Predictions of a model fitted to DFT for possibly hypothetical materials (not first-principles results).

ThCo3F7 in #8
functional: ML-r2SCAN
plasma frequency ωp: 0.90 eV

Y10In5Ru3Rh2 in #65
functional: ML-r2SCAN
plasma frequency ωp: 3.10 eV